CsCu2AuS2 (C2/m) was studied in ML-r2SCAN+rVV10, where its predicted bandgap equals 1.6 eV.